Machine-learning estimates, not calculations

{"compound": "Hf0.5Zr0.5O2 in hafnia's polar orthorhombic form, with Hf and Zr in alternate (001) planes", "system": "N replacing an O atom next to a Co interstitial", "method": "ML-estimated HSE06", "binding energy evaluated at the conduction band's bottom [eV]": 0.2}